Estimates for ideal, clean interfaces

With ML-r²SCAN+rVV10, we obtain for HfO2 (011) (Pbca) on top of Fe2O3 (01-12) a separation work of 2.04 J/m2. Calculations on NdB6 (111) on top of Ni3B (010) with ML-r²SCAN+rVV10 yield a separation work of 3.58 J/m2. With ML-r²SCAN+rVV10, we obtain for Pt (100) on top of PbI2 (0001) [4H polytype] (remark: this method failed a lab check: work of separation) a separation work of 0.91 J/m2. With ML-r²SCAN+rVV10, we obtain for hexagonal Si3N4 (0001) on top of RbLaO2 (0001) a separation work of 0.87 J/m2. Calculations on AuSn (10-11) on top of MgAu (111) with ML-r²SCAN+rVV10 yield a separation work of 1.94 J/m2. With ML-r²SCAN+rVV10, we obtain for NiAl (111) on top of NiGe (101) a separation work of 3.33 J/m2. With ML-r²SCAN+rVV10, we obtain for Pnma Ni2Si(100) on P-421c Pd4S(001) a separation work of 4.12 J/m2. Calculations on P4/mmm NbRu(110) on P63/mmc NiSb(10-10) with ML-r²SCAN+rVV10 yield a separation work of 2.59 J/m2. With ML-r²SCAN+rVV10, we obtain for the C40-type TaSi2 (0001)/Tl (0001) interface (remark: this method has passed no lab check, and failed one on pairs that react) an ideal work of separation (W_sep) of 1.53 J/m2. Calculations on CuPd(110) on TiSi2(111) (C54 structure) with ML-r²SCAN+rVV10 (remark: this method has passed no lab check, and failed one on pairs that react) yield an ideal work of separation (W_sep) of 3.35 J/m2. With ML-r²SCAN+rVV10, we obtain for TiB2 (10-11) on top of YPd3 (110) a separation work of 3.51 J/m2. Calculations on NdPt2 (100) on top of LaCuO3 (01-12) with ML-r²SCAN+rVV10 yield a separation work of 5.52 J/m2. With ML-r²SCAN+rVV10, we obtain for ZrTe2 (0001) on top of HfGeO4 (001) (remark: this method failed a lab check: work of separation) a separation work of 0.27 J/m2. Calculations on Zr3O (10-11) on top of Sr2ZnN2 (001) with ML-r²SCAN+rVV10 (remark: this method failed a lab check: work of separation) yield a separation work of 1.76 J/m2. With ML-r²SCAN+rVV10, we obtain for BaAl2O4 (0001) on top of Cs2HgO2 (001) a separation work of 1.12 J/m2. With ML-r²SCAN+rVV10, we obtain for MgI2 (0001) on top of TbN (100) a separation work of 0.26 J/m2. Calculations on Zn3Mo2O9 (001) on top of Ba4Sb2O (001) with ML-r²SCAN+rVV10 yield a separation work of 1.26 J/m2. Calculations on Ni (110) on top of Pt2Ge3 (201) with ML-r²SCAN+rVV10 yield a separation work of 3.88 J/m2. With ML-r²SCAN+rVV10, we obtain for Ho (0001) on top of YB12 (110) a separation work of 4.36 J/m2. Calculations on SrNbO3 (010) on top of Cu3TaSe4 (100) with ML-r²SCAN+rVV10 (remark: this method failed a lab check: work of separation) yield a separation work of 1.51 J/m2. With ML-r²SCAN+rVV10, we obtain for YCo5 (11-21) on top of CaBr2 (010) (remark: this method failed a lab check: work of separation) a separation work of 0.73 J/m2. Calculations on Pm-3m TbHg(111) on C2/m AlWO4(20-1) with ML-r²SCAN+rVV10 (remark: this method failed a lab check: work of separation) yield a separation work of 2.73 J/m2. Calculations on Hf2N2S (0001) on top of Mg2Sn (111) with ML-r²SCAN+rVV10 yield a separation work of 0.9 J/m2. With ML-r²SCAN+rVV10, we obtain for the cubic perovskite-type KTaO3 (110)/Cu (111) interface (remark: this method failed a lab check: a work of adhesion's change between two substrates) an ideal work of separation (W_sep) of 0.87 J/m2.